Zr3Nb3C2 (space group P4/mmm) was studied in ML-DFT (r2SCAN), where its formation energy equals -0.43 eV per atom.

Within ML-r2SCAN+rVV10, P6_3/mmc BN(0001) with a Fm-3m K2PdCl6(111) overlayer (remark: this method failed a lab check) is found to have a work of separation of 0.27 J/m2.

Sr3OSe2 (space group P-3m1) was studied in ML-r2SCAN+rVV10 (remark: without LO-TO splitting), where its highest-frequency Γ mode without LO–TO splitting equals 337 cm^-1.

a solid solution of germanium in cobalt at a temperature of 600 K was studied in ML-DFT (r2SCAN), where its free energy of solute segregation to grain boundaries equals -0.32 eV.

Within an ML model of the study of adsorption in HSE06 (starting from r2SCAN's structures), the (01-18) surface of Zr4O3Sr (space group R-3m) is found to have an E_ad of H using HSE06 of -1.13 eV.

amorphous Sr42Ti36Te22 oxide was studied in ML-r2SCAN+rVV10 (remark: a learned potential made the glass), where its density equals 4.52 g/cc.

F replacing O in CsRb2Co3O6 (cesium rubidium cobalt oxide) (space group C2/c) was studied in ML-r2SCAN with HSE06 band edges (remark: further charges may be stable), where its E(0/+) - E_VBM equals 1.82 eV.

KLi3GeO4 (space group I4_1/a) was studied in ML-hybrid DFT (HSE06), where its estimated bandgap equals 5.89 eV.

F replacing O in Ac3O3(BO3) (space group Cmc2_1) was studied in ML-hybrid DFT (HSE06) (remark: further charges may be stable), where its E(-/0) - E_VBM equals 5.03 eV.

The (111) surface of ZnV2S4 (zinc vanadium sulfide) (space group Fd-3m) was studied in ML-DFT (r2SCAN), where its work function φ equals 4.36 eV.

a GaP0.3125Sb0.6875/In0.875Al0.125As0.375P0.625 heterostructure on Al0.5625Ga0.4375As(110) was studied in ML-HSE06 + spin-orbit coupling (remark: this method failed a lab check), where its barrier height for holes going from GaP0.3125Sb0.6875 to In0.875Al0.125As0.375P0.625 equals 0.80 eV.

Within ML-hybrid DFT (HSE06), Ti3(SbO4)2 (space group P2_1/c) is found to have a clamped-ion dielectric permittivity ε(∞) of 5.62.

a KNb0.5Sb0.5O3/LaAl0.5Sc0.5O3 heterostructure on SrZrO3(001) was studied in an ML model of a dielectric-dependent hybrid + spin-orbit coupling (remark: this method failed a lab check), where its barrier height for electrons going from KNb0.5Sb0.5O3 to LaAl0.5Sc0.5O3 equals 2.27 eV.

Within ML-DFT (r2SCAN), PbBiO2Br (space group Cmcm) is found to have an estimated bandgap of 2.49 eV.

Within ML-HSE06 + spin-orbit coupling, an In0.5Al0.5As/AlAs heterostructure on In0.375Al0.625As(001) (remark: this method failed a lab check) is found to have a barrier height for electrons going from In0.5Al0.5As to AlAs of 0.06 eV.

Fm-3m ThN(111) on R-3c GaF3(01-12) was studied in ML-r2SCAN+rVV10 with HSE06 band edges (remark: this method failed a lab check), where its Φ_Bn equals 0.75 eV.